Estimates from a network trained on simulations (not first-principles results).

Crystal  Space group  System  Theory  Result
Be5PtTe6  P-4m2  temperature: 300  ML-r2SCAN meta-GGA  mean lattice thermal conductivity with one isotope of each element at 300 K by the Boltzmann equation in r2SCAN 33 W/(m K)
Bi2MgPtO6 (bismuth magnesium platinum oxide)  P21/c, No. 14  calculated at 300 K  ML-r2SCAN meta-GGA  isotopically pure lattice thermal conductivity 4.0 W/(m K)